SnPtSe (Pca2_1, orthorhombic), H_i
functional: ML-r²SCAN with HSE06 band edges
remark: further charges may be stable
(+1/0) thermodynamic transition level above the valence band edge: 0.62 eV

Al0.1875Ga0.8125As0.75P0.25/GaP0.6875Sb0.3125 on GaAs(001)
functional: ML-HSE06 + SOC
remark: this method failed a lab check
CBO (GaP0.6875Sb0.3125 relative to Al0.1875Ga0.8125As0.75P0.25): 0.08 eV

Cr3TeS8O4 (P1)
functional: ML-r²SCAN+U
remark: without LO-TO splitting
highest Γ-point phonon frequency: 751 cm⁻¹

alpha-rhodium sesquioxide, interstitial O (O_i) diffusion, path: the easiest
functional: ML-HSE06 on a learned potential's paths
migration energy barrier: 1.02 eV

NdMg2Co (Cmcm)
functional: ML-DFT (r2SCAN)
remark: 4f levels left out
estimated bandgap energy: 0.00 eV

Rh2Pd2Ag3Mg (I4/mmm, tetragonal), (105)-oriented surface
functional: ML-r²SCAN+rVV10
work function: 4.68 eV

Ca2Mn2S3 (C2/m), at 300 K
functional: ML-DFT (r2SCAN)
isotope-pure lattice thermal conductivity (LTC): 4.0 W/m·K

Ag4HfCaSi4 (P-62m, hexagonal)
functional: ML-DFT (r2SCAN)
shear modulus μ: 47.3 GPa

Au2P7 (Pmma, orthorhombic)
functional: ML-DFT (PBEsol)
estimated bandgap energy: 0.00 eV

Rh(111) on In2O3(11−20) (corundum structure)
functional: ML-r²SCAN+rVV10 with HSE06 band edges
n-type Schottky barrier: -0.15 eV

monolayer ZrS2 on Pd(111)
functional: ML-r²SCAN+rVV10
energy per unit area to separate the interface into unrelaxed slabs: 1.60 J m-2

TlGeTe3 homobilayer
functional: ML-r²SCAN+rVV10
remark: this method failed a lab check
work of adhesion: 0.318 J m-2

Sc3TbLa4Se8 (Cm, monoclinic)
functional: ML-DFT (r2SCAN)
intraband plasma frequency: 3.94 eV

Pb4Al15 (I-43d, cubic)
functional: ML-DFT (r2SCAN)
shear modulus μ: 16.4 GPa

NbLa2O4 (P4/n, tetragonal), Ni_Nb
functional: ML-hybrid DFT (HSE06)
remark: further charges may be stable
(+1/0) thermodynamic transition level above the valence band edge: 0.24 eV

SnSc2Te (R-3m, rhombohedral)
functional: ML-r²SCAN+rVV10
E_form: -1.03 eV/atom

K2NiSi2Br12·6H2O (P2_1/c, monoclinic), (001)-oriented surface, from the bulk band edges
functional: ML-hybrid DFT (HSE06)
ionization potential (IP): 7.15 eV

barium fluoride chloride (Pnma, orthorhombic)
functional: ML-DFT (r2SCAN)
ion-clamped dielectric constant (r²SCAN): 2.83

In(110) [I4/mmm]/La2SiO5(100) [P2_1/c]
functional: ML-r²SCAN+rVV10 with HSE06 band edges
remark: this method failed a lab check
n-type Schottky barrier: 2.32 eV

VB2(10-11) [P6/mmm]/Sc2O3(110) [Ia-3]
functional: ML-r²SCAN+rVV10 with HSE06 band edges
remark: this method failed a lab check
n-type Schottky barrier: 1.91 eV

Ag4CdMn2MgO8 (P-1, triclinic)
functional: ML-r²SCAN+U
shear modulus μ: 35.8 GPa

Ir3CsO6 (P-31m, trigonal), (10-10)-oriented surface
functional: ML-DFT (r2SCAN)
surface energy per unit area: 0.91 J m-2

Mo2TaTi2 (I4/mmm, tetragonal), (001)-oriented surface
functional: an ML model of the study of adsorption in HSE06+D4 (starting from r²SCAN's structures)
CO adsorption energy (HSE06+D4): -3.71 eV

Li8N2Se (I41md), As on Se's site
functional: ML-hybrid DFT (HSE06)
remark: further charges may be stable
(0/-1) thermodynamic transition level above the valence band edge: 0.89 eV